Surrogate-model predictions

| Compound | Functional | Remark | Work of separation [J/m²] |
|---|---|---|---|
| WC(10-10) covered by PtGe(011) | ML-predicted r2SCAN+rVV10 | - | 2.33 |
| KMgF3(110) covered by Ru(10-11) | ML-predicted r2SCAN+rVV10 | this method failed a lab check: work of separation | 0.67 |
| I4/mmm NbGa3(112) on Pmn21 WTe2(001) | ML-predicted r2SCAN+rVV10 | - | 0.66 |
| Fm-3m VH2(111) on Fd-3m YNi2(110) | ML-predicted r2SCAN+rVV10 | - | 2.96 |
| Ta3B2(111) covered by YZn(100) | ML-predicted r2SCAN+rVV10 | - | 3.55 |
| orthorhombic BaTiO3(010) covered by Ba3P4(010) | ML-predicted r2SCAN+rVV10 | - | 1.07 |
| I4/mmm Sr2TiO4(001) on Amm2 KNbO3(100) | ML-predicted r2SCAN+rVV10 | - | 0.56 |
| HfSiO4(100)–Re(0001) interface | ML-predicted r2SCAN+rVV10 | this method failed a lab check: a work of adhesion's change between two substrates | 0.95 |
| Pmn21 TaIrTe4(001) on P4mm PbTiO3(100) | ML-predicted r2SCAN+rVV10 | this method failed a lab check: work of separation | 0.41 |
| InSb(100) covered by SnO2(110) | ML-predicted r2SCAN+rVV10 | - | 1.18 |
| Ba3As2O8(0001) covered by RbTmO2(0001) | ML-predicted r2SCAN+rVV10 | - | 0.57 |
| W2C(101)–Fe(110) interface | ML-predicted r2SCAN+rVV10 | this method has passed no lab check, and failed one on pairs that react | 4.69 |
| SnSe(100) [Pnma] covered by Ag2GeO3(010) | ML-predicted r2SCAN+rVV10 | - | 0.83 |
| TlI(001) covered by GdNbO4(110) | ML-predicted r2SCAN+rVV10 | - | 0.53 |
| Mo2N(101) covered by Ag2F(10-10) | ML-predicted r2SCAN+rVV10 | - | 2.88 |
| TaON(11-1) covered by Ag2GeS3(110) | ML-predicted r2SCAN+rVV10 | - | 0.88 |
| K2PtS2(011) covered by CaAgAs(10-10) | ML-predicted r2SCAN+rVV10 | - | 0.66 |
| Ti-terminated PbTiO3(100)–Nb(110) interface | ML-predicted r2SCAN+rVV10 | this method failed a lab check: a work of adhesion's change between two substrates | 2.52 |
| ScPt3(100) covered by YbIn(110) | ML-predicted r2SCAN+rVV10 | - | 3.66 |
| ZrCoBi(110) covered by Ti2O3(0001) | ML-predicted r2SCAN+rVV10 | this method failed a lab check: work of separation | 2.25 |
| Pd2Ge(10-10) covered by Ir2P(110) | ML-predicted r2SCAN+rVV10 | - | 3.16 |
| YMg(100) covered by Ni3Sn4(001) | ML-predicted r2SCAN+rVV10 | - | 2.53 |
| Pm-3m NbO(100) on Cmcm ZrGe2(010) | ML-predicted r2SCAN+rVV10 | - | 3.67 |
| GaGeTe(0001) covered by Dy(0001) | ML-predicted r2SCAN+rVV10 | this method failed a lab check: work of separation | 1.51 |